Properties predicted by machine learning for real and hypothetical materials:

Formula  Method  Unrelaxed work of separation [J/m²]
1L-MoTe2/ZrSiTe interface  ML-r²SCAN+rVV10  0.29
1L-HfS2/VN(100) interface  ML-r²SCAN+rVV10  0.75
monolayer ZrS2 on Tl(10-10)  ML-r²SCAN+rVV10  0.56
1L-phosphorene/VTe2 interface  ML-r²SCAN+rVV10  0.30
1L-α-In2Se3 (tetrahedral In down)/Al(110) interface  ML-r²SCAN+rVV10  0.71
1L-BiOCl/TiS2 interface  ML-r²SCAN+rVV10  0.22
1L-BiOBr/VSe2 interface  ML-r²SCAN+rVV10  0.24
monolayer ZrSe2 on 1T-TaSe2  ML-r²SCAN+rVV10  0.27